| formula | symmetry | system | method | remark | result |
|---|---|---|---|---|---|
| Pm-3m NiAl(110) on C2/c SrAl4O7(100) | - | - | ML-r²SCAN+rVV10 | this method failed a lab check | work of separation per unit area 0.84 J/m² |
| AlBiTe3 | Pnma | neutral tellurium vacancy (V_Te), Te-rich | ML-HSE06+D3 | - | E_form 1.86 eV |
| P63/mmc Hf(0001) on F-43m AlSb(110), fit 2 | - | - | ML-r²SCAN+rVV10 with HSE06 band edges | this method failed a lab check | n-SBH 0.79 eV |
| Hf2Ni | P3m1 | - | ML-DFT-r2SCAN | - | estimated band-gap energy 0.00 eV |
| BeCr2PaO8 | F222 | - | ML-DFT-HSE06 | - | estimated band-gap energy 1.93 eV |
| tungsten disilicide (001) (I4/mmm) deposited on La3TaO7(110) (Cmcm) | - | - | ML-r²SCAN+rVV10 with HSE06 band edges | this method failed a lab check | n-SBH 1.97 eV |
| a-SiO2/a-HfO2 heterostructure with a ternary oxide interlayer of 75 cation% C and 25 cation% Al | - | - | ML-DFT-r2SCAN | a learned potential made the glass; this method failed a lab check; the HfO2 is largely crystalline | Vth shift -0.359 V |
| (112) AuZr2 surface | I4/mmm | - | ML-DFT-r2SCAN | - | WF 3.57 eV |
| amorphous As13Ga16Si8Se63 | - | - | ML-r²SCAN with HSE06's shift | a learned potential made the glass; this method failed a lab check | estimated E_Tauc 1.74 eV |
| RuAl2(111) (Fddd) on a CaGe2O5(10-1) (P-1) substrate | - | - | ML-r²SCAN+rVV10 with HSE06 band edges | - | hole barrier from RuAl2 into CaGe2O5 4.00 eV |
| AlAs0.5625Sb0.4375/Al0.5Ga0.5As0.75Sb0.25 on InP(001) | - | - | ML-HSE06+SOC | this method failed a lab check | electron barrier from AlAs0.5625Sb0.4375 into Al0.5Ga0.5As0.75Sb0.25 -0.04 eV |
| CrNbO6Ti | P4_2nm | - | ML-r²SCAN+U | without LO-TO splitting | maximum zone-center phonon frequency (no LO-TO splitting) 827 cm^-1 |
| (110) Cd4PY5 surface | P4/mmm | - | ML-DFT-r2SCAN | - | WF 3.54 eV |
| Cs2NaO4P | P2_1/m | - | ML-DFT-r2SCAN | without LO-TO splitting | maximum zone-center phonon frequency (no LO-TO splitting) 1028 cm^-1 |
| single-layer platinum ditelluride contacted by gold(110) | - | - | ML-r²SCAN+rVV10 with HSE06 band edges | this method failed a lab check | n-SBH 0.74 eV |
| titanium | P6_3/mmc | isolated Mo solute atom | ML-DFT-r2SCAN | - | dissolution energy from the elemental solute 0.59 eV |
| single-layer indium monoselenide contacted by hafnium(10-10) | - | - | ML-r²SCAN+rVV10 with HSE06 band edges | this method failed a lab check | n-SBH 0.99 eV |
| Co4La | I4/mmm | - | ML-DFT (LDA) | - | K0 131 GPa |
| (11-22) Ge2O6Zr surface | P-31m | - | ML-DFT-r2SCAN | - | E_surf 1.41 J/m² |
| Ba2SiAsP | Pmmn | Ba and P on each other's sites, charge: 0 | ML-DFT-r2SCAN | - | defect formation energy E_form of a closely spaced antisite pair 3.94 eV |
| (13-1) N2RuS4 surface | C2/m | - | ML-r²SCAN+rVV10 | - | E_surf 0.27 J/m² |
| C6H34B20N2O2 | P-1 | at 300 K | ML-DFT-r2SCAN | - | lattice thermal conductivity without isotope scattering 1.63 W/(m K) |
| amorphous Sb46W27S27 | - | - | ML-r²SCAN with HSE06's shift | a learned potential made the glass; this method failed a lab check | estimated E_Tauc 1.13 eV |
| amorphous SiO2/HfO2 with an oxide layer of 50% Lu and 50% Sc | - | - | ML-DFT-r2SCAN | a learned potential made the glass; this method failed a lab check; the HfO2 is largely crystalline | Vth shift -0.188 V |